# Approximate values from a learned model for real and hypothetical materials

amorphous Se-Te-Sb (27 at.% Te and 7 at.% Sb, balance Se) by ML-r2SCAN+rVV10 (remark: a learned potential made the glass) -> mean coordination number 2.2